ML-r²SCAN+rVV10 with HSE06 band edges gives IrTe$_{2}$/1L-BiOBr (remark: this method failed a lab check) an n-type barrier height of 0.17 eV.
ML-r²SCAN+rVV10 with HSE06 band edges predicts that monolayer MoTe2 on HfN(100) (remark: this method failed a lab check) has an n-type barrier height of 0.50 eV.
ML-r²SCAN+rVV10 with HSE06 band edges gives Ru (11$\bar{2}$0)/1L-antimonene (remark: this method failed a lab check) an n-type barrier height of 1.01 eV.
ML-r²SCAN+rVV10 with HSE06 band edges predicts that In (101)/1L-HfS$_{2}$ (remark: this method failed a lab check) has an n-type barrier height of 0.24 eV.
ML-r²SCAN+rVV10 with HSE06 band edges predicts that Mg (0001)/1L-MoSe$_{2}$ (remark: this method failed a lab check) has an n-type barrier height of 0.54 eV.
ML-r²SCAN+rVV10 with HSE06 band edges gives Tl (10$\bar{1}$0)/1L-BiOCl (remark: this method failed a lab check) an n-type barrier height of -0.38 eV.
ML-r²SCAN+rVV10 with HSE06 band edges gives ZrSiTe/1L-PdS$_{2}$ (remark: this method failed a lab check) an n-type barrier height of 0.93 eV.
ML-r²SCAN+rVV10 with HSE06 band edges predicts that Ir (100)/1L-WSSe (Se side down) (remark: this method failed a lab check) has an n-type barrier height of 1.12 eV.
ML-r²SCAN+rVV10 with HSE06 band edges gives monolayer GaSe on Bi(01-12) (remark: this method failed a lab check) an n-type barrier height of 0.80 eV.
ML-r²SCAN+rVV10 with HSE06 band edges gives NiSi$_{2}$ (110)/1L-Sb$_{2}$Te$_{3}$ (remark: this method failed a lab check) an n-type barrier height of -0.12 eV.
ML-r²SCAN+rVV10 with HSE06 band edges predicts that Ta$_{2}$Se/1L-MoTe$_{2}$ (remark: this method failed a lab check) has an n-type barrier height of 0.30 eV.
ML-r²SCAN+rVV10 with HSE06 band edges gives Mo (110)/1L-Bi$_{2}$Se$_{3}$ (remark: this method failed a lab check) an n-type barrier height of -0.48 eV.
ML-r²SCAN+rVV10 with HSE06 band edges gives Pd (100)/1L-GeS (remark: this method failed a lab check) an n-type barrier height of 0.99 eV.
ML-r²SCAN+rVV10 with HSE06 band edges predicts that monolayer ZrS2 on IrO2(110) (remark: this method failed a lab check) has an n-type barrier height of 0.86 eV.
ML-r²SCAN+rVV10 with HSE06 band edges gives monolayer HfS2 on Td-WTe2 (remark: this method failed a lab check) an n-type barrier height of 0.24 eV.
ML-r²SCAN+rVV10 with HSE06 band edges gives W (100)/1L-arsenene (remark: this method failed a lab check) an n-type barrier height of 1.16 eV.